K(110) on Ti-ended PbTiO3(100) (tetragonal perovskite structure)
functional: ML-r2SCAN+rVV10 with HSE06 band edges
electron barrier: 0.15 eV

hafnium(0001) coating on tin dioxide (100)
functional: ML-r2SCAN+rVV10 with HSE06 band edges
electron barrier: -0.42 eV

iron(110) coating on strontium hafnate (001)
functional: ML-r2SCAN+rVV10 with HSE06 band edges
electron barrier: 1.64 eV

tantalum(110) coating on yttrium phosphate (100)
functional: ML-r2SCAN+rVV10 with HSE06 band edges
electron barrier: 3.20 eV